Estimates for ideal, clean interfaces

BaO2(001) (I4/mmm) on Ba2SnO4(001) (I4/mmm) was studied in surrogate r2SCAN+rVV10, where its work of separation equals 0.46 J/m².
Within surrogate r2SCAN+rVV10, the Ta(110)–CeO2(111) interface (remark: this method failed a lab check: a work of adhesion's change between two substrates) is found to have a work of separation of 3.17 J/m².
the CuAu(101)–YSi(010) interface was studied in surrogate r2SCAN+rVV10 (remark: this method has passed no lab check, and failed one on pairs that react), where its work of separation equals 2.31 J/m².
ZrGe2(021) (Cmcm) on CsAu(110) (Pm-3m) was studied in surrogate r2SCAN+rVV10 (remark: this method failed a lab check: work of separation), where its work of separation equals 0.92 J/m².
CaSO4(100) (Cmcm) on CrI3(0001) (R-3) was studied in surrogate r2SCAN+rVV10, where its work of separation equals 0.21 J/m².
Within surrogate r2SCAN+rVV10, NiF2(100) (P4_2/mnm) on CuRhO2(10-14) (R-3m) is found to have a work of separation of 1.5 J/m².
Ir3Ge7(110) (Im-3m) on FePt(101) (P4/mmm) was studied in surrogate r2SCAN+rVV10, where its work of separation equals 2.76 J/m².
Within surrogate r2SCAN+rVV10, ZrCl2(0001) (R3m) on K3Sb(10-10) (P6_3/mmc) is found to have a work of separation of 0.16 J/m².
Within surrogate r2SCAN+rVV10, Ba(110) on Ta-ended TaB2(0001) (aluminium diboride structure) (remark: this method has passed no lab check, and failed one on pairs that react) is found to have a work of separation of 1.75 J/m².
ZrGeO4(001) (I4_1/a) on Ba2ZnAs2(010) (Ibam) was studied in surrogate r2SCAN+rVV10, where its work of separation equals 0.76 J/m².
Within surrogate r2SCAN+rVV10, Mo3Ge(111) (Pm-3n) on KErS2(0001) (R-3m) (remark: this method failed a lab check: work of separation) is found to have a work of separation of 0.46 J/m².
Within surrogate r2SCAN+rVV10, LaScO3(001) (Pnma) on BaO(100) (Fm-3m) is found to have a work of separation of 0.71 J/m².
the Pt(111)–YAlO3(001) interface was studied in surrogate r2SCAN+rVV10 (remark: this method failed a lab check: a work of adhesion's change between two substrates), where its work of separation equals 1.47 J/m².
Re(10-10) (P6_3/mmc) on Cu(110) (Fm-3m) was studied in surrogate r2SCAN+rVV10, where its work of separation equals 3.74 J/m².
HfB12(111) (Fm-3m) on SnO(001) (P4/nmm) was studied in surrogate r2SCAN+rVV10 (remark: this method failed a lab check: work of separation), where its work of separation equals 1.29 J/m².
SrPd2(110) (Fd-3m) on Si3Ge(110) (P-4m2) [diamond structure (100)] was studied in surrogate r2SCAN+rVV10 (remark: this method failed a lab check: work of separation), where its work of separation equals 2.85 J/m².
the Fe(110)–LaOCl(001) interface was studied in surrogate r2SCAN+rVV10 (remark: this method failed a lab check: a work of adhesion's change between two substrates), where its work of separation equals 0.69 J/m².
Within surrogate r2SCAN+rVV10, P63/mcm Hf5Ge3(10-10) on Pnma Pd3B(001) is found to have a work of separation of 4.33 J/m².
Within surrogate r2SCAN+rVV10, F-43m BeTe(110) on P63/mmc WS2(0001) is found to have a work of separation of 0.21 J/m².
Pm-3m YAg(110) on Fm-3m ScS(100) was studied in surrogate r2SCAN+rVV10, where its work of separation equals 1.17 J/m².
Within surrogate r2SCAN+rVV10, P213 CoSi(110) on I4/m Zr5Te4(100) is found to have a work of separation of 1.45 J/m².
NiS(02-21) (R3m) on TiSe(10-10) (P6_3/mmc) was studied in surrogate r2SCAN+rVV10, where its work of separation equals 1.52 J/m².
Within surrogate r2SCAN+rVV10, Fe4N(100) (Pm-3m) on Zr2Ni(101) (I4/mcm) is found to have a work of separation of 4.24 J/m².
I4/mmm TiAl3(001) on P63/mmc Be(10-10) was studied in surrogate r2SCAN+rVV10, where its work of separation equals 3.36 J/m².
Cu6Sn5(100) (C2/c) on LiPd(0001) (P-6m2) was studied in surrogate r2SCAN+rVV10, where its work of separation equals 2.34 J/m².
Within surrogate r2SCAN+rVV10, YSi2(001) (I4_1/amd) on MnAs(10-10) (P6_3/mmc) is found to have a work of separation of 1.56 J/m².
Within surrogate r2SCAN+rVV10, Pbcn V2C(110) on Immm Li2PdO2(011) (remark: this method failed a lab check: work of separation) is found to have a work of separation of 2.48 J/m².
Within surrogate r2SCAN+rVV10, MoGe2(001) (Pnma) on BaAg2(011) (Imma) is found to have a work of separation of 1.66 J/m².
YSi(010) (Cmcm) on Tb2O2Te(101) (I4/mmm) was studied in surrogate r2SCAN+rVV10 (remark: this method failed a lab check: work of separation), where its work of separation equals 1.52 J/m².
ZrRu(111) (Pm-3m) on Gd2BiO2(001) (I4/mmm) was studied in surrogate r2SCAN+rVV10, where its work of separation equals 3.33 J/m².
Within surrogate r2SCAN+rVV10, La2Zr2O7(110) (Fd-3m) on La2Hf2O7(110) (Fd-3m) is found to have a work of separation of 2.36 J/m².
Pm-3m HoTl(110) on Pa-3 ZnSe2(110) was studied in surrogate r2SCAN+rVV10 (remark: this method failed a lab check: work of separation), where its work of separation equals 2.68 J/m².